These calculated values have been blurred a little, so none is exact.

Within the approximate HSE06 approximation, the segregation energy (from the interior of Si0.75Ge0.25) for Na as an interstitial at the interface of Si on Si0.75Ge0.25(001) (1.66×10¹⁴ per cm²) (remark: the alloy is an ordered stand-in) takes the value about -0.09 eV.
We report the approximate r2SCAN solute-vacancy binding energy (positive if they attract) for Re migration by the vacancy mechanism in Ni (Fm-3m, fcc, on Ni's site, paired with a vacancy of Ni) as about 0.14 eV.
As for C in place of Ge or Si at the interface of Ge on Si0.25Ge0.75(001) (1.59×10¹⁴ per cm²) (remark: the alloy is an ordered stand-in), the segregation energy (from the interior of Si0.25Ge0.75) with approximate r2SCAN comes out at 0.0 eV.
The approximate r²SCAN with HSE06 band edges prediction for the electron barrier of Ti/SiGe (110) is about 0.5 eV.
The electron barrier from the lower sheet into the upper that approximate r²SCAN+rVV10 with HSE06 band edges assigns to PbBi2Te4/BiClTe bilayer is about -0.31 eV.
Within the approximate r2SCAN approximation, the solute-vacancy binding energy (positive if they attract) for Ir-vacancy-assisted migration of Ir-site Mn in fcc Ir (Fm-3m, cubic) takes the value about -0.07 eV.
Using approximate HSE06, we find that the binding energy (positive if they attract) (Fermi level at the valence band's top) for the F_O–F_O complex in rutile GeO2 is -0.2 eV.
For reference, the approximate HSE06 binding energy (positive if they attract) (between neutral defects) for C on Si's site next to S on C's site in 4H-SiC (P63mc) (remark: C_Si–S_C can rearrange into a lower defect) is 2.48 eV.
Applied to the GaAs/AlP0.9375Sb0.0625 heterojunction, coherently strained to (001)-oriented GaAs, approximate HSE06 + SOC gives the hole barrier from the first layer into the second as about 0.6 eV.
Here the migration barrier (within the (0 0 1) plane) for interstitial Si diffusion in bulk 2H-WS2 (P63/mmc, hexagonal, neutral charge state) is given by approximate HSE06 as about 0.94 eV.
Turning to MgAl2S4 on ZrSe3 (remark: this method failed a lab check: barrier for holes), the approximate r²SCAN+rVV10 with HSE06 band edges hole barrier from the lower sheet into the upper amounts to 0.49 eV.
